Machine-learning estimates for real and hypothetical materials (not first-principles results).

With ML-r²SCAN with hybrid band edges, we obtain for 4H-SiC with an In0.7Al0.3O1.5 overlayer (remark: a learned potential made the glass; this method failed a lab check) a conduction-band offset ΔEc (barrier for electrons) of -1.85 eV.

With ML-r²SCAN with HSE06 band edges, we obtain for Mg on the Al site (MgAl) in GaAlP2 (P-4m2) (remark: further charges may be stable) an acceptor level (0/-) above Ev of 0.06 eV.

With ML-r²SCAN+rVV10, we obtain for trigonal SiO2(10-10) covered by tetragonal CuGaS2(101), lattice match 3 (remark: this method failed a lab check) an interface separation energy of 1.68 J/m².

With ML-r²SCAN, we obtain for Ti5Zn4Ga (P3) a plasma energy ħω_p of 2.67 eV.